In place of calculations or measurements, all entries below give a machine-learned model's estimate of what the named method would yield. Some random noise has been added.

The table lists the ML-HSE06 binding energy (separated minus paired, all defects neutral) for the 1NN complex of one Te atom in place of a host O atom with the Si_O substitutional defect in monoclinic HfO2 as 1.0 eV.
Within the ML-HSE06 approximation, the pair binding energy (energy of the isolated neutral defects minus that of the neutral pair) for SiGe, ordered as zinc blende (the real alloy is random) containing C on the Ge sublattice and vanadium on the Ge sublattice as nearest neighbours takes the value 0.5 eV.
Note on a defect pair in SiGe (F-43m) with one Ca atom in place of a host Ge atom next to Cr at a site normally held by Ge: pair binding energy (neutral charge states, negative if unbound) with ML-HSE06 is 1.0 eV.
For a single B interstitial captured by a single Al vacancy in AlAs, ML-HSE06 gives the defect binding energy (pair and separate parts all uncharged, positive means bound) as 5.9 eV.
The ML-HSE06 neutral complex binding energy for a complex of the Sc-on-Si substitution and Sr on the Si sublattice at nearest-neighbour separation in Si (Fd-3m) is 2.70 eV.
ML-HSE06 puts the binding energy (energy released when two neutral defects form a neutral pair) for the first-neighbour pair formed by a single Ru atom replacing Mo and a single Au adatom in monolayer MoS2 at 0.73 eV.
The ML-r2SCAN data give the best-site segregation energy (interface minus semiconductor interior) for Mg at a site normally held by Si at the interface between Zr6FeAl2 (relaxed from COD 8104156) and Si(001) (remark: an idealized interface) as -3.1 eV.
The ML-r2SCAN data give the segregation energy (final minus initial energy as the dopant leaves the semiconductor interior for the best interface site) for Bi on a host lattice site where alpha-FeSi2 meets Ge(001) (remark: an idealized interface) as -1.8 eV.
Going by ML-r2SCAN, the dopant segregation energy (positive if the dopant prefers the semiconductor interior to every interface site) for one Na atom in an interstitial position at the TaMoN/Ge(001) interface (remark: an idealized interface) should be -2.4 eV.
Going by ML-r2SCAN, the film-substrate work of separation (including relaxation, with the impurity remaining on the surface where it is more stable) for Ce(111) in contact with ZrC(001) (rock salt structure) across an interface containing N at 1.25 monolayer coverage (remark: not checked against measurements) should be about 1.3 J/m².
The segregation energy (dopant energy at the best interface site minus that inside the semiconductor) obtained with ML-r2SCAN for an interface between PtGe2 and Si(001) containing the Mn_i defect (remark: an idealized interface) is -0.9 eV.
The ML-HSE06 value of the pairwise binding energy for a single Nb atom replacing Ge and W substituting for Si side by side in SiGe (remark: all defects neutral) is 1.97 eV.
For reference, the ML-r2SCAN dopant segregation energy (best interface site relative to the semiconductor interior, negative if the interface is preferred) for Mg occupying one Si site at the boundary between Si(111) and a film of IrGa (remark: an idealized interface) is -3.5 eV.
What does ML-r2SCAN give for the segregation energy (negative when the best interface site is more stable than a site inside the semiconductor) of interstitial Ni at an interface site in the Hf5Si3/Ge(001) stack (remark: an idealized interface)? -1.8 eV.
